{"compound": "Sb3AsS4Br3Cl", "space_group": "P1, triclinic", "method": "ML-r2SCAN+rVV10", "bulk modulus −V(∂P/∂V) [GPa]": 15}
{"compound": "Cs4Ti4OI12", "space_group": "Cm, monoclinic", "method": "ML-r2SCAN+U+rVV10", "bulk modulus −V(∂P/∂V) [GPa]": 13}
{"compound": "Ti6C3Se2Br", "space_group": "C2/m, monoclinic", "method": "ML-r2SCAN meta-GGA", "bulk modulus −V(∂P/∂V) [GPa]": 139}
{"compound": "Ba5Lu8Zn4O21", "space_group": "I4/m, tetragonal", "method": "ML-r2SCAN meta-GGA", "bulk modulus −V(∂P/∂V) [GPa]": 135}
{"compound": "CaCdFe7NiPd", "space_group": "P-4m2, tetragonal", "method": "ML-r2SCAN meta-GGA", "bulk modulus −V(∂P/∂V) [GPa]": 115}
{"compound": "TiCo2Li", "space_group": "P4/mmm", "method": "ML-r2SCAN meta-GGA", "bulk modulus −V(∂P/∂V) [GPa]": 93}
{"compound": "Al2TiO4(OH)2", "space_group": "R-3m, rhombohedral", "method": "ML-r2SCAN meta-GGA", "bulk modulus −V(∂P/∂V) [GPa]": 103}
{"compound": "C28H18Eu2N4Pb16S2", "space_group": "P-1, triclinic", "method": "ML-r2SCAN+rVV10", "bulk modulus −V(∂P/∂V) [GPa]": 27}
{"compound": "CaMg5Au2", "space_group": "Immm, orthorhombic", "method": "ML-r2SCAN meta-GGA", "bulk modulus −V(∂P/∂V) [GPa]": 50}
{"compound": "Pd7InSn2", "space_group": "I4/mmm, tetragonal", "method": "ML-r2SCAN meta-GGA", "bulk modulus −V(∂P/∂V) [GPa]": 141}
{"compound": "MoCo2", "space_group": "P42/n", "method": "ML-r2SCAN meta-GGA", "bulk modulus −V(∂P/∂V) [GPa]": 219}
{"compound": "BaPt2Cu", "space_group": "P4/mmm, tetragonal", "method": "ML-r2SCAN meta-GGA", "bulk modulus −V(∂P/∂V) [GPa]": 91}
{"compound": "Rb3RhF9", "space_group": "C2/c, monoclinic", "method": "ML-r2SCAN meta-GGA", "bulk modulus −V(∂P/∂V) [GPa]": 20}
{"compound": "LaZn8", "space_group": "I4/mmm", "method": "ML-r2SCAN meta-GGA", "bulk modulus −V(∂P/∂V) [GPa]": 73}
{"compound": "YPt5Sb", "space_group": "P4/mmm, tetragonal", "method": "ML-r2SCAN meta-GGA", "bulk modulus −V(∂P/∂V) [GPa]": 180}
{"compound": "SrRhF5", "space_group": "C2/c, monoclinic", "method": "ML-r2SCAN+rVV10", "bulk modulus −V(∂P/∂V) [GPa]": 64}
{"compound": "CaPd4Cu2", "space_group": "Pbam, orthorhombic", "method": "ML-r2SCAN meta-GGA", "bulk modulus −V(∂P/∂V) [GPa]": 126}
{"compound": "NiPd2Fe2", "space_group": "C2/m, monoclinic", "method": "ML-r2SCAN meta-GGA", "bulk modulus −V(∂P/∂V) [GPa]": 178}
{"compound": "C12H12Y2N2O16", "space_group": "P-1, triclinic", "method": "ML-r2SCAN+rVV10", "bulk modulus −V(∂P/∂V) [GPa]": 28}
{"compound": "Mg8RuAu2", "space_group": "C2/m, monoclinic", "method": "ML-r2SCAN meta-GGA", "bulk modulus −V(∂P/∂V) [GPa]": 61}
{"compound": "SrNdAlGeO6", "space_group": "R3, rhombohedral", "method": "ML-r2SCAN meta-GGA", "bulk modulus −V(∂P/∂V) [GPa]": 196}
{"compound": "Y2MgN", "space_group": "P63/mmc", "method": "ML-r2SCAN meta-GGA", "bulk modulus −V(∂P/∂V) [GPa]": 63}
{"compound": "Mo3InO", "space_group": "I4/mmm, tetragonal", "method": "ML-r2SCAN meta-GGA", "bulk modulus −V(∂P/∂V) [GPa]": 194}
{"compound": "BiPd2Te2", "space_group": "P63/mmc, hexagonal", "method": "ML-r2SCAN meta-GGA", "bulk modulus −V(∂P/∂V) [GPa]": 62}